Learned estimates of DFT results (not first-principles results)

| crystal | space group | case | theory | remark | result |
|---|---|---|---|---|---|
| C49-TiSi2 on AlN(000-1) | - | - | ML-r²SCAN with HSE06 band edges | this method failed a lab check | electron barrier 2.27 eV |
| SrCo2V2O8 | I41/acd | at 300 K | ML-r²SCAN+U | - | isotopically pure lattice thermal conductivity 2.34 W/(m K) |
| tetragonal BaMoO4(101) grown on rhombohedral Al2O3(01-12), fit 2 | - | - | ML-r²SCAN+rVV10 | this method failed a lab check | work of separation 0.85 J/m² |
| EuY2O4 | Fd-3m | - | ML-r²SCAN | - | mean lattice thermal conductivity with one isotope of each element at 300 K by the Boltzmann equation in r2SCAN 12.6 W/(m K) |
| BeHg2TeO2 | Pc | interstitial O, in the growth that favours it most | ML-r²SCAN+rVV10 with HSE06 band edges | further charges may be stable | formation energy with Fermi level in mid gap 2.04 eV |
| (110) Y5Ir4Sn surface | P4/mmm, tetragonal | - | ML-BEEF-vdW, on RPBE's structures | - | adsorption energy of S by BEEF-vdW -2.80 eV |
| P42/mnm RuO2(100) on Fm-3m CaO(100), fit 2 | - | - | ML-r²SCAN+rVV10 with HSE06 band edges | this method failed a lab check | electron barrier 4.56 eV |
| ZrTi2Si4 | I4/mmm, tetragonal | - | ML-r²SCAN | - | shear modulus 93 GPa |
| cubic InP(110) grown on rhombohedral Bi2Te2Se(0001) | - | - | ML-r²SCAN+rVV10 | this method failed a lab check | work of separation 0.27 J/m² |
| (10-14) Ca3Mn2PtO9 surface | R-3m, rhombohedral | from the bulk band edges | ML-r²SCAN+U | - | ionization energy 6.03 eV |
| Ta8SbSe | Pmm2 | - | ML-HSE | - | predicted band gap 0.00 eV |
| cubic SrTiO3(100) on top of stannite Ag2ZnSnS4(001) | - | - | ML-r²SCAN+rVV10 with HSE06 band edges | - | valence offset (film less substrate) -1.30 eV |